Machine-learning estimates, not calculations

P4/mmm FePd(101) on Pbca ZnSb(010); ML-predicted r2SCAN+rVV10 (remark: this method failed a lab check: work of separation); work of separation: 1.88 J/m²
Os(0001) on Ta-ended Ta2N(10−11) (ε-Fe2N structure); ML-predicted r2SCAN+rVV10 (remark: this method has passed no lab check, and failed one on pairs that react); work of separation: 5.55 J/m²
LaLuO₃(001) [Pnma] deposited on K₂Te(110) [Fm3̄m]; ML-predicted r2SCAN+rVV10; work of separation: 0.77 J/m²
BaAg₅(112̄1) [P6/mmm] deposited on TmMg(100) [Pm3̄m]; ML-predicted r2SCAN+rVV10; work of separation: 2.18 J/m²
Pm-3m FeNi3(100) on F-43m CdS(110); ML-predicted r2SCAN+rVV10 (remark: this method failed a lab check: work of separation); work of separation: 2.17 J/m²
LiF(100) [Fm3̄m] deposited on YNiBi(100) [F4̄3m]; ML-predicted r2SCAN+rVV10; work of separation: 0.45 J/m²
AuSn₄(001) [Ccce] deposited on HfH₂(101) [I4/mmm]; ML-predicted r2SCAN+rVV10; work of separation: 1.36 J/m²
YTaO₄(001) [P2/c] deposited on SrCaSi(001) [Pnma]; ML-predicted r2SCAN+rVV10; work of separation: 0.99 J/m²